AlZnFe2 [P4/mmm, No. 123] / ML-DFT (r2SCAN) / interband contribution to ε2 at 0.5 eV 51
Cu3Si3Sb5Pd10 [C2/c, No. 15] / ML-DFT (r2SCAN) / interband contribution to ε2 at 0.5 eV 91
Ag2Hf4AsP [Pm, No. 6] / ML-DFT (r2SCAN) / interband contribution to ε2 at 0.5 eV 43.7
Ga2Zn2PdNiTi2 [P-4m2, No. 115] / ML-DFT (r2SCAN) / interband contribution to ε2 at 0.5 eV 20.0
Er2Sc6In6SiIr [P6/mmm, No. 191] / ML-DFT (r2SCAN) / interband contribution to ε2 at 0.5 eV 52
YCuGa [Cmcm] / ML-DFT (r2SCAN) / interband contribution to ε2 at 0.5 eV 48
Zn3HgRb2F12 [P2_1/m, No. 11] / ML-DFT (r2SCAN) / interband contribution to ε2 at 0.5 eV 6.0
Zn6Mg6Pr [Immm, No. 71] / ML-DFT (r2SCAN) / interband contribution to ε2 at 0.5 eV 79
In4Ag3Zn2 [C2/m, No. 12] / ML-DFT (r2SCAN) / interband contribution to ε2 at 0.5 eV 127
AlMo5Ti6 [Immm, No. 71] / ML-DFT (r2SCAN) / interband contribution to ε2 at 0.5 eV 125
CuIn3PS5 [P4/m, No. 83] / ML-DFT (r2SCAN) / interband contribution to ε2 at 0.5 eV 3.19
Au2PdNi [P4/mmm, No. 123] / ML-DFT (r2SCAN) / interband contribution to ε2 at 0.5 eV 76